# A fitted model's guesses for possibly hypothetical materials (not first-principles results)

With ML-r2SCAN+rVV10, we obtain for CF6N2S2Sb (P-1) a mean electron mass of 12.8 m_e. Calculations on AuCu3Se2 (Pnma) with ML-DFT (r2SCAN) yield a mean electron mass of 0.29 m_e. With ML-DFT (r2SCAN), we obtain for AlBiSr2Te5 (Cmc2_1) a mean electron mass of 0.37 m_e. With ML-r2SCAN+rVV10, we obtain for K2Li2S4U (C2/m) a mean electron mass of 8.2 m_e. Calculations on K3O4P (Pmn2_1) with ML-DFT (r2SCAN) yield a mean electron mass of 0.53 m_e. With ML-r2SCAN+rVV10, we obtain for MgAl3NOF12 (Pmm2) a mean electron mass of 15.7 m_e. Calculations on ordered Cs3RaCa2As1.5P1.5 (C2/m) with ML-r2SCAN+rVV10 yield a mean electron mass of 0.36 m_e. With ML-r2SCAN+U, we obtain for Br3CdF3Na2Ni (P1) a mean electron mass of 9.7 m_e. With ML-r2SCAN+rVV10, we obtain for C12H8V2N8O6 (C2/c) a mean electron mass of 9.5 m_e. Calculations on BeCoS2 (Cm) with ML-DFT (r2SCAN) yield a mean electron mass of 2.8 m_e. Calculations on Mg5Te4S (P3m1) with ML-r2SCAN+rVV10 yield a mean electron mass of 0.29 m_e. Calculations on (C2H10Br2)(C4H2Te4) (P-1) with ML-r2SCAN+rVV10 yield a mean electron mass of 0.85 m_e.